cubic Be4CrMn (F-43m, #216)
functional: ML-r2SCAN
shear modulus: 154 GPa

HgZnSb2 (P212121)
functional: ML-r2SCAN
r2SCAN high-frequency relative permittivity: 24.7

triclinic C6H14CuN4O12 (P-1, #2)
functional: ML-r2SCAN+rVV10
conduction-band effective mass: 26.4 m0

Cd(0001) on SrO(110)
functional: ML-r2SCAN+rVV10 with HSE06 band edges
n-type SBH: 1.53 eV

C2/c Nb2O5(100) on C2/c SnNb2O6(100)
functional: ML-r2SCAN+rVV10 with HSE06 band edges
valence band offset ΔEv (positive if lower in SnNb2O6): -2.53 eV

monoclinic YSr3S4(111) surface (P2/c, #13)
functional: ML-r2SCAN+rVV10
WF: 1.90 eV

Zr7TiZn2Sb2C4 (P-6m2)
functional: ML-r2SCAN
K0: 135 GPa

Cs3Bi7Se12 (Cm)
functional: ML-r2SCAN+rVV10
K0: 31.0 GPa

Sc2Cu (I4/mmm), (001) surface
functional: ML-r2SCAN
surface formation energy: 1.35 J/m²

triclinic Mo3Li2S4 (P1, #1)
functional: ML-r2SCAN
K0: 68 GPa

cubic CeO2(111)/orthorhombic Bi2TeO5(100)
functional: ML-r2SCAN+rVV10 with HSE06 band edges
valence band offset ΔEv (positive if lower in Bi2TeO5): -1.04 eV

SrZrO3/PbSnO3 on SrSnO3(001)
functional: an ML model of a dielectric-dependent hybrid + spin-orbit coupling
remark: this method failed a lab check
valence band offset ΔEv (positive if lower in PbSnO3): -1.04 eV